Task: estimate the ML-r²SCAN+rVV10 result for As7Te41S52 glass (remark: a learned potential made the glass).
Answer: density 4.1 g cm⁻³

Q: What does ML-r²SCAN+rVV10 give for 39.1Lu2O3·27.5HfO2·27.5TiO2·5.8B2O3 glass (remark: a learned potential made the glass)?
A: The density is 8.0 g cm⁻³.

Task: estimate the ML-r²SCAN+rVV10 result for 55SnO2·27ZnO·18ZrO2 glass (remark: a learned potential made the glass).
Answer: density 6.2 g cm⁻³

Q: What does ML-r²SCAN give for amorphous Fe67Nb21Mo12 (remark: a learned potential made the glass)?
A: The density is 8.3 g cm⁻³.

Q: What does ML-r²SCAN+rVV10 give for amorphous As17S39Se44 (remark: a learned potential made the glass)?
A: The density is 3.4 g cm⁻³.

Q: What does ML-r²SCAN+rVV10 give for amorphous P22Sn3Se75 (remark: a learned potential made the glass)?
A: The density is 4.0 g cm⁻³.

Q: What does ML-r²SCAN+rVV10 give for amorphous Sb24Sn9Te67 (remark: a learned potential made the glass)?
A: The density is 5.9 g cm⁻³.

Task: estimate the ML-r²SCAN+rVV10 result for Ta32Te13Se34S21 glass (remark: a learned potential made the glass).
Answer: density 7.3 g cm⁻³

Q: What does ML-r²SCAN+rVV10 give for 90.1ZrO2·9.9Ta2O5 glass (remark: a learned potential made the glass)?
A: The density is 6.1 g cm⁻³.

Task: estimate the ML-r²SCAN+rVV10 result for Ge35Si6P14Se45 glass (remark: a learned potential made the glass).
Answer: density 4.3 g cm⁻³

Task: estimate the ML-r²SCAN+rVV10 result for 22Al2O3·19.9P2O5·36.9TiO2·21.3MgO glass (remark: a learned potential made the glass).
Answer: density 3.1 g cm⁻³

Q: What does ML-r²SCAN+rVV10 give for 39Ta2O5·30.5Al2O3·30.5HfO2 glass (remark: a learned potential made the glass)?
A: The density is 6.8 g cm⁻³.

Q: What does ML-r²SCAN+rVV10 give for 39.9Ga2O3·30.8HfO2·29.4GeO2 glass (remark: a learned potential made the glass)?
A: The density is 6.0 g cm⁻³.

Task: estimate the ML-r²SCAN+rVV10 result for 55.2TiO2·40.6SrO·4.2Ta2O5 glass (remark: a learned potential made the glass).
Answer: density 4.5 g cm⁻³

Task: estimate the ML-r²SCAN result for Ni72Ti10Ta7N11 glass (remark: a learned potential made the glass).
Answer: density 9.1 g cm⁻³

Q: What does ML-r²SCAN+rVV10 give for amorphous Al75Ca25 oxynitride with 41% N (remark: a learned potential made the glass)?
A: The density is 3.0 g cm⁻³.

Task: estimate the ML-r²SCAN+rVV10 result for 63TiO2·37MgO glass (remark: a learned potential made the glass).
Answer: density 3.7 g cm⁻³

Q: What does ML-r²SCAN+rVV10 give for 55Ta2O5·45GeO2 glass (remark: a learned potential made the glass)?
A: The density is 6.5 g cm⁻³.

Task: estimate the ML-r²SCAN+rVV10 result for Zr0.84La0.16O0.768N0.768 glass (remark: a learned potential made the glass).
Answer: density 5.7 g cm⁻³

Task: estimate the ML-r²SCAN+rVV10 result for Ge27Si37Te14Se22 glass (remark: a learned potential made the glass).
Answer: density 4.1 g cm⁻³

Task: estimate the ML-r²SCAN result for glassy Al69Co18B13 (remark: a learned potential made the glass).
Answer: density 3.9 g cm⁻³

Q: What does ML-r²SCAN+rVV10 give for 50.3SnO2·11.7Y2O3·23.5BaO·14.5SiO2 glass (remark: a learned potential made the glass)?
A: The density is 5.5 g cm⁻³.

Task: estimate the ML-r²SCAN+rVV10 result for 84.8Al2O3·5.7Ta2O5·9.5ZrO2 glass (remark: a learned potential made the glass).
Answer: density 3.8 g cm⁻³

Q: What does ML-r²SCAN+rVV10 give for amorphous Al69Hf28Fe3 oxide (remark: a learned potential made the glass)?
A: The density is 5.4 g cm⁻³.

Q: What does ML-r²SCAN+rVV10 give for B0.63Ga0.37O0.896N0.403 glass (remark: a learned potential made the glass)?
A: The density is 3.2 g cm⁻³.

Task: estimate the ML-r²SCAN+rVV10 result for amorphous Zn70Si18W12 oxide (remark: a learned potential made the glass).
Answer: density 5.2 g cm⁻³

Q: What does ML-r²SCAN+rVV10 give for Zn16Se84 glass (remark: a learned potential made the glass)?
A: The density is 4.4 g cm⁻³.

Q: What does ML-r²SCAN give for Fe75W7P10Te8 glass (remark: a learned potential made the glass)?
A: The density is 8.4 g cm⁻³.

Q: What does ML-r²SCAN+rVV10 give for Bi22Ge13Si4Se61 glass (remark: a learned potential made the glass)?
A: The density is 5.2 g cm⁻³.

Q: What does ML-r²SCAN give for glassy Co50Ni17P33 (remark: a learned potential made the glass)?
A: The density is 7.5 g cm⁻³.

Q: What does ML-r²SCAN give for glassy Ta88Lu12 (remark: a learned potential made the glass)?
A: The density is 15.0 g cm⁻³.

Task: estimate the ML-r²SCAN+rVV10 result for 44.3SiO2·19.8Ta2O5·35.9HfO2 glass (remark: a learned potential made the glass).
Answer: density 5.9 g cm⁻³